- RhHf6Ti2 in C2/m: ML-r2SCAN maximum plasma energy ħω_p 3.43 eV
- Pt3Ag2InY6 in P-4m2: ML-r2SCAN maximum plasma energy ħω_p 4.32 eV